Estimates, from a fitted model

# ML-estimated band gap [eV]
ZnLu2S4 (Fd-3m, #227) = 2.51
FeBa2BrO3 = 2.33
Ga5Nd3K2O13 = 4.38
Sn0.55Mg0.45Se = 1.24
CuBr2O6 = 2.82
Mo16TbSe44 = 0.89
Ag0.0285Cu0.0015As1.94Te2.94 = 0.68
Ba0.86Mn0.14O (P63mc, #186) = 2.88